Within ML-HSE06 + SOC, SiGe (9.375% Ge)/Al0.25Ga0.75P0.6875Sb0.3125 grown on Si(001) (remark: this method failed a lab check) is found to have a VBO (Si0.90625Ge0.09375 relative to Al0.25Ga0.75P0.6875Sb0.3125) of -0.53 eV.
Within ML-r²SCAN, Hf9P [P63/mmc] is found to have a predicted band gap E_g of 0.00 eV.
Sc6PdAg [R-3m] was studied in ML-r²SCAN, where its incompressibility equals 71 GPa.
Within ML-r2SCAN+rVV10, Pa-3 PdAs2(100) on P63/mmc Ti(0001) (remark: this method failed a lab check) is found to have a work of separation per unit area of 3.53 J/m2.
Within ML-r2SCAN+rVV10, a Ru (11-20) contact to single-layer Sb2Te3 is found to have a work per unit area to rigidly separate the interface of 4.24 J/m2.
Mo3SeS5 [Cm] was studied in ML-HSE06+D3, where its formation energy from the elements equals -0.94 eV/atom.
Within ML-r²SCAN, NiHg [Pm-3m] is found to have an electron-phonon resistivity at 300 K of 8.9 micro-ohm cm.
Within ML-r2SCAN+rVV10, amorphous Sn34Nb29Ag24Zn13 oxide (remark: a learned potential made the glass) is found to have a modulus of elasticity of 88 GPa.
The (100) surface plane of K3Ag [Fm-3m] was studied in ML-LDA, where its work function φ equals 2.33 eV.
Fr2Na6Zr3Cl24 [C2] was studied in ML-r2SCAN+rVV10, where its formation energy from the elements equals -1.95 eV/atom.
Within ML-HSE06 + SOC, CdS/In0.375Ga0.625As0.75Sb0.25 on GaSb(110) (remark: this method failed a lab check) is found to have a VBO (CdS relative to In0.375Ga0.625As0.75Sb0.25) of -1.57 eV.
Within ML-r2SCAN+rVV10 with HSE06 band edges, Fe on Hg's site in HgIn2Se2S2 [P1] (remark: further charges may be stable) is found to have a (+/0) charge transition level above the VBM of 0.71 eV.